Machine-learning estimates, not calculations

P4mm PbTiO3(100) on I4/mcm TlInTe2(110) | ML-r2SCAN+rVV10 | work of separation 0.49 J m⁻²
MgAl2O4(110) on a KH(110) substrate | ML-r2SCAN+rVV10 | work of separation 1.01 J m⁻²
CoGa(110) on a Si3Ge(112) [diamond structure (110)] substrate | ML-r2SCAN+rVV10 (remark: this method failed a lab check: work of separation) | work of separation 2.55 J m⁻²
TaN(10-10) (P-62m) on a ScGe(010) substrate | ML-r2SCAN+rVV10 | work of separation 3.24 J m⁻²
Y4C5(100) on a TiIr3(100) substrate | ML-r2SCAN+rVV10 | work of separation 2.94 J m⁻²
CoGe(110) on a ZrTe(10-10) substrate | ML-r2SCAN+rVV10 | work of separation 1.22 J m⁻²
CrB4(100) on a Nb3B2(111) substrate | ML-r2SCAN+rVV10 | work of separation 5.19 J m⁻²
Ba2ZnSb2(010) on a BaBr2(100) substrate | ML-r2SCAN+rVV10 | work of separation 0.44 J m⁻²
Ag(100) on a TaNi2(001) substrate | ML-r2SCAN+rVV10 | work of separation 2.94 J m⁻²
Im-3m V(110) on R-3 CaSnF6(11-20) | ML-r2SCAN+rVV10 (remark: this method failed a lab check: work of separation) | work of separation 2.67 J m⁻²
Pd(100) on a Ba3V2O8(01-12) substrate | ML-r2SCAN+rVV10 (remark: this method failed a lab check: work of separation) | work of separation 0.85 J m⁻²
R-3m B13C2(0001) on Fm-3m Pt(111) | ML-r2SCAN+rVV10 | work of separation 5.02 J m⁻²
V6C5(0001) on a FeNi(001) substrate | ML-r2SCAN+rVV10 | work of separation 5.42 J m⁻²
ScAl3(100) on an AuSn(10-11) substrate | ML-r2SCAN+rVV10 | work of separation 2.29 J m⁻²
Cu2CdSiSe4(010) on a SrAgP(0001) substrate | ML-r2SCAN+rVV10 | work of separation 0.73 J m⁻²
A15 W(111) on a HfSi2(010) substrate | ML-r2SCAN+rVV10 | work of separation 4.91 J m⁻²
CuInS2(101) on a MgAl2Se4(0001) substrate | ML-r2SCAN+rVV10 | work of separation 0.21 J m⁻²
film of TiAl(101) on NbN(110) | ML-r2SCAN+rVV10 (remark: this method has passed no lab check, and failed one on pairs that react) | work of separation 3.58 J m⁻²
Pd2B(101) on a Mg(0001) substrate | ML-r2SCAN+rVV10 | work of separation 2.69 J m⁻²
Nb(111) on a CaO(100) substrate | ML-r2SCAN+rVV10 (remark: this method failed a lab check: work of separation) | work of separation 1.34 J m⁻²
Pmmn CuTe(001) on C2/c Y2SiO5(11-1) | ML-r2SCAN+rVV10 (remark: this method failed a lab check: work of separation) | work of separation 0.37 J m⁻²
P4/mbm YB4(110) on Fm-3m CaF2(111) | ML-r2SCAN+rVV10 (remark: this method failed a lab check: work of separation) | work of separation 1.06 J m⁻²
CsS(101) on a ZnF2(100) substrate | ML-r2SCAN+rVV10 | work of separation 0.38 J m⁻²
Pt(111) on a ZrGe(110) substrate | ML-r2SCAN+rVV10 | work of separation 3.71 J m⁻²